Calculated results with some random noise added

When the F$_{O}$-Mg$_{Zn}$ associate in zinc oxide is calculated with approximate HSE06, the association energy for neutral pair from neutral constituents (energy released on pairing) is 0.16 eV. We ran approximate HSE06 on the As$_{Si}$-Ge$_{Si}$ associate in 4H-silicon carbide (space group P6$_{3}$mc, hexagonal) and found that its association energy for Fermi energy at the conduction band edge (energy released on pairing) is -0.02 eV. When the Si$_{Al}$-V$_{Al}$ associate in θ-alumina (space group C2/m, monoclinic) is calculated with approximate HSE06 (remark: the host may rearrange around Si_Al–v_Al(0)), the association energy for Si$_{Al}$ (q = +1) + V$_{Al}$ (q = -1) -> (Si$_{Al}$–V$_{Al}$) (q = 0) (energy released on pairing) is 0.45 eV. When the F$_{O}$-Si$_{Hf}$ associate in polar orthorhombic hafnium oxide (space group Pca2$_{1}$, orthorhombic) is calculated with approximate HSE06, the charge-state transition level (+/−) referenced to the VBM is 4.94 eV. When O on N's site next to interstitial N in wurtzite GaN (space group P63mc) is calculated with approximate HSE06 (remark: the host may rearrange around O_N–N_i(+1)), the association energy for O$_{N}$ (q = +1) + N$_{i}$ (q = 0) -> (O$_{N}$–N$_{i}$) (q = +1) (energy released on pairing) is 0 eV. We ran approximate r2SCAN on diffusion of the Hf$_{Al}$-V$_{Al}$ complex in aluminum nitride (doubly negative) and found that its 3D migration barrier is 2.72 eV. We ran approximate HSE06 on the V$_{Zr}$-H$_{i}$ associate in HZO (space group Pc, monoclinic) (an ordered alloy) (remark: the host may rearrange around v_Zr–H_i(0); the host may rearrange around v_Zr(-1); v_Zr can rearrange into a lower defect) and found that its association energy for V$_{Zr}$ (q = -1) + H$_{i}$ (q = +1) -> (V$_{Zr}$–H$_{i}$) (q = 0) (energy released on pairing) is 1.69 eV. When S on O's site next to interstitial O in beta-Ga2O3 (space group C2/m) is calculated with approximate HSE06 (remark: S_O–O_i(+2) has rearranged away from the named sites), the association energy for S$_{O}$ (q = +2) + O$_{i}$ (q = 0) -> (S$_{O}$–O$_{i}$) (q = +2) (energy released on pairing) is 2.21 eV.